However they are worded, all statements below give machine-learned estimates of the named method's results, not calculations or measurements. Some random noise has been added.

We consider the Be_Si-H_Si complex in diamond cubic silicon (Fd-3m), for which the estimated DFT-HSE06 binding energy (positive if they attract) (between neutral defects) is 1.75 eV.
If estimated DFT-HSE06 is used for the Cr–Pd complex (Cr$_{\mathrm{Ge}}$–Pd$_{\mathrm{i}}$) in α-germanium, the resulting binding energy E$_{b}$ (positive if bound) for neutral pair from neutral constituents is 1.0 eV.
System: the Zr_Si–Re_Ge pair in zinc-blende Si0.5Ge0.5 (ordered alloy structure); functional: estimated DFT-HSE06; E_bind for neutral pair from neutral constituents (positive = bound): 1.05 eV.
Estimated DFT-HSE06 interstitial-to-cluster binding energy for the defect in Si made by adding one aluminum atom in an interstitial position to a cluster of one C substituted next to a vacancy (remark: all defects neutral): about 6.22 eV.
For a vacancy with one Ga on neighbouring lattice sites in diamond cubic Si with the Cr_i defect attached, the estimated DFT-HSE06 incremental binding energy (separate cluster and interstitial minus the combined complex, all neutral) is 2.71 eV.
With the estimated DFT-HSE06 functional, the capture energy (drop in energy on adding one neutral interstitial to the neutral cluster) for gold at an interstitial site held at the Ga4V complex in diamond-cubic Ge works out to 4.6 eV.
The estimated DFT-HSE06 prediction for the pairing energy for neutral pair from neutral constituents (energy cost of separating the pair) of palladium at a substitutional site complexed with arsenic at a substitutional site in germanium is about 1.7 eV.
